Surrogate-model predictions

Pm-3m HoTl(100) on P6/mmm NbAu2(11-20) was studied in ML-estimated r2SCAN+rVV10, where its work of separation (WoS) equals 3.4 J/m^2.